At the ML-r²SCAN level, Ra3Y9Mg2B14S36O [P63mc, No. 186] shows a mass-specific isochoric heat capacity at 298 K of 0.458 J/(g K).